# A fitted model's guesses (not simulated directly)

[ML-HSE06+SOC] InGaAs (93.75% In)/In0.3125Al0.6875As0.9375P0.0625, pseudomorphic on InP(001) (remark: this method failed a lab check): electron barrier from the first layer into the second = 0.98 eV
[ML-r2SCAN+rVV10] P6/mmm ThNi2(10-11)/P63/mmc Ru(0001) interface (remark: this method failed a lab check): work of separation = 3.99 J/m²
[ML-RPBE] Ga3Co2Ir3Rh4 [I4/m], (310) surface: adsorption energy of C by RPBE = 1.52 eV
[ML-r2SCAN meta-GGA] Hf4MoIr3 [I4/mmm], (101) surface: surface energy = 2.50 J/m2
[ML-HSE06 hybrid DFT] ZnBeS2 [Pna21], antisite S on the Zn sublattice (remark: further charges may be stable): transition level above valence band (+1/0) = 0.95 eV
[ML-HSE06 hybrid DFT] YBiCoS5 [P21]: estimated band gap = 0.49 eV
[ML-HSE06 hybrid DFT] C24H24N2O8 [P-1], (10-1) surface, from the bulk band edges: ionization energy = 5.92 eV
[ML-r2SCAN+rVV10, without spin-orbit coupling, averaged at 300 K, over all directions] CdGa2SnTeSe [I-42d]: mean hole mass = 0.39 mₑ